{"formula": "CuPtF6", "sg": "P-1", "xc": "ML-DFT (r2SCAN)", "Debye velocity [km s⁻¹]": 2.1}
{"formula": "SrY5AlIn6Au20", "sg": "P4/mmm", "xc": "ML-DFT (r2SCAN)", "Debye velocity [km s⁻¹]": 1.6}
{"formula": "Nb3W(PO4)6", "sg": "R3", "xc": "ML-r2SCAN+U", "Debye velocity [km s⁻¹]": 3.6}
{"formula": "Zn3Ga4Ru2Rh6", "sg": "P4/mmm", "xc": "ML-DFT (r2SCAN)", "Debye velocity [km s⁻¹]": 3.2}
{"formula": "Sr3Mn4V4PdO24", "sg": "Pm", "xc": "ML-r2SCAN+U", "Debye velocity [km s⁻¹]": 3.5}
{"formula": "AcIr2Al5", "sg": "Immm", "xc": "ML-r2SCAN+rVV10", "Debye velocity [km s⁻¹]": 2.8}
{"formula": "BiMnF5", "sg": "P212121", "xc": "ML-r2SCAN+U", "Debye velocity [km s⁻¹]": 2.0}
{"formula": "VCrC2O6", "sg": "P-42m", "xc": "ML-r2SCAN+U", "Debye velocity [km s⁻¹]": 4.9}
{"formula": "BaRh2Ge2", "sg": "I4/mmm", "xc": "ML-DFT (r2SCAN)", "Debye velocity [km s⁻¹]": 2.7}
{"formula": "Fr4Ba3Sr12Te17S4", "sg": "C2/m", "xc": "ML-r2SCAN+rVV10", "Debye velocity [km s⁻¹]": 2.1}
{"formula": "RaSrNa2S2F2", "sg": "P4mm", "xc": "ML-DFT (r2SCAN)", "Debye velocity [km s⁻¹]": 2.6}
{"formula": "PdGaAu4", "sg": "P4/mmm", "xc": "ML-DFT (r2SCAN)", "Debye velocity [km s⁻¹]": 1.3}